tetragonal Al4FeIr3 (I4/mmm, no. 139), Fe_Ir–Ir_Fe double antisite, charge: 0 by ML-r2SCAN → energy cost of swapping two nearby atoms -0.03 eV
orthorhombic Ca6Hf2Ru3C2O20 (Pbam, no. 55), Ca_Ru–Ru_Ca double antisite, charge: 0 by ML-r2SCAN → energy cost of swapping two nearby atoms 2.96 eV
Al4SnC4 (P63mc), Al and Sn on each other's sites, charge: 0 by ML-r2SCAN → energy cost of swapping two nearby atoms -0.44 eV
tetragonal copper gallium ditelluride (I-42d, no. 122), Ga_Cu–Cu_Ga double antisite, charge: 0 by ML-r²SCAN+rVV10 → energy cost of swapping two nearby atoms 0.68 eV
tetragonal Ba6SrCa2Fe2 (I-4m2, no. 119), Ba_Ca–Ca_Ba double antisite, charge: 0 by ML-r2SCAN → energy cost of swapping two nearby atoms -0.06 eV
orthorhombic Zr6TaRh5 (Immm, no. 71), Zr_Rh–Rh_Zr double antisite, charge: 0 by ML-r2SCAN → energy cost of swapping two nearby atoms 1.28 eV
rhombohedral germanium(IV) selenide (R-3, no. 148), Se_Ge–Ge_Se double antisite, charge: 0 by ML-r²SCAN+rVV10 → energy cost of swapping two nearby atoms 2.95 eV
tetragonal ditantalum silicide (I4/mcm, no. 140), Ta_Si–Si_Ta double antisite, charge: 0 by ML-r2SCAN → energy cost of swapping two nearby atoms 4.64 eV